Formula; Symmetry; System; Method; Remark; Result
Ni5BiSe3; #2; -; ML-r2SCAN; -; average volume per atom 16.3 A^3/atom
Cs3La2YBe3Cl18; #2; -; ML-r2SCAN shifted to the HSE06 gap; -; ideal solar cell efficiency for a 0.5 μm thick absorber with direct absorption only 0.0 %
K2Bi2(TeO3)3F2; #8; -; ML-r2SCAN; -; wavenumber of the most intense infrared band 500 1/cm
K2RbOs2Pb5Br19; #4; -; ML-r2SCAN+rVV10; -; energy separation to the next valence band of the same spin 0.041 eV
Sn4Rh2In5; #10; -; ML-r2SCAN; -; intensity reflection coefficient at 650 nm 70.5 %
CaAl(BO3)F2; #190; -; ML-r2SCAN; -; r2SCAN band gap before spin-orbit correction 7.02 eV
Fe2CaPd; #160; -; ML-r2SCAN; -; colour parameter L* 76.8
Rb6Np3Br12Cl4F2; Pc; -; ML-r2SCAN+rVV10; -; splitting between the lowest CB and the next like-spin CB 0.01 eV
hexagonal PtSn (10-10)/hexagonal PtSb (10-10) interface; -; -; ML-r2SCAN+rVV10; -; work function difference (PtSn minus PtSb) -0.20 eV
CsBaBiCl6; #163; -; ML-r2SCAN+rVV10 shifted to the HSE06 gap; -; birefringence at a wavelength of 589 nm 0.0184
Cs2VGa2Cu2Se7; #2; vanadium on the Cs site, in the growth that favours it most; ML-r2SCAN+rVV10 with HSE06 band edges; further charges may be stable; formation energy in the 0 charge state with the Fermi level at the valence band maximum 2.17 eV
Ba (110)/Mo2N (001); -; -; ML-r2SCAN+rVV10; this method failed a lab check; Young–Dupré contact angle 0 deg
NaPaBrCl4; #12; -; ML-r2SCAN+U; -; electron density-of-states effective mass 14.3 m_0
HoBi2O4Br; #123; -; ML-r2SCAN; -; wavenumber of the most intense infrared band 278 1/cm
NaGeP; #14; -; ML-r2SCAN+rVV10; -; average volume per atom 22.1 A^3/atom
Sr2OGa3; #194; -; ML-r2SCAN; -; free-carrier plasma energy without interband screening 3.40 eV
Sc4PdZn3; P4/mmm; -; ML-r2SCAN; -; localised surface plasmon Q factor (−ε1/ε2) for 633 nm light 0.13
Ga6Al9Ge3As14; #42; -; ML-r2SCAN+rVV10; -; cohesive energy of the solid 3.74 eV per atom
Ni3IrZn4; #123; -; ML-r2SCAN; -; vibrational free energy at 1000 K -375 meV/atom
NaLaCl4; C2/c; -; ML-HSE06; -; predicted Eg^SOC 5.91 eV
hexagonal ZnO (10-10)/cubic Cs2SnCl6 (111) interface; -; -; ML-r2SCAN+rVV10; -; interfacial dipole 1.12 eV
YAg2Ga4; #15; -; ML-r2SCAN; -; rms Fermi velocity ⟨v_F²⟩^(1/2) 6.72 ×10⁵ m/s
Eu3Pd3BiSb4; #47; -; ML-r2SCAN; -; density of states at the Fermi energy 0.566 per eV per atom
BaNa2SiSe3S; P1; -; ML-r2SCAN+rVV10 and r2SCAN; -; highest transverse thin-film piezoelectric coefficient e31,f 0.40 C/m²